Compound; Space group; Method; Result
NaRh(SO4)2; C2/m; ML-r²SCAN shifted to the HSE06 gap; predicted onset above band gap 0.304 eV
SeOCl2; P21/c; ML-r²SCAN+rVV10 shifted to the HSE06 gap; refractive index at long wavelengths 1.95
VNaO(PO4)2; R-3; ML-r²SCAN+U; universal anisotropy index 1.69
TbTiO3F; C2/m; ML-r2SCAN; total infrared intensity 6344 km/mol
CsBi3H14C20Cl6; P2/m; ML-r²SCAN+rVV10 shifted to the HSE06 gap; direct absorption at 589 nm 0.0 per μm
Ag3AsS4(010) (Pmn21)/InS(010) (Pnnm) interface; -; ML-r²SCAN+rVV10; interface dipole -0.86 eV
Ba2Mg3O5; Pmmm; ML-r2SCAN; magnetic moment 0.000 μB per atom
AgGa5Te8; P-42m; ML-r²SCAN+rVV10 shifted to the HSE06 gap; refractive index at 589 nm (across c) 3.52